A fitted model's guesses

When Mn1 Sc4 Zn3 (P4/mmm, No. 123) is calculated with ML-r2SCAN, the imaginary part of the dielectric constant due to interband transitions at 2 eV is 12.6.
We ran ML-r2SCAN on Sr4Ga2GeSb2O14 (P21/c) (at 300 K) and found that its lattice thermal conductivity along [001] is 2.72 W/(m·K).
We ran ML-r²SCAN+rVV10 on an orthorhombic Pd₃S(001)/orthorhombic ZrSi₂(010) stack, lattice match 4 and found that its work function difference (Pd₃S minus ZrSi₂) is 0.73 eV.
We ran ML-r²SCAN+U on Ba3Fe3O6(AsO4) (P213) and found that its logarithmic volume derivative of the magnetic moment is 0.09.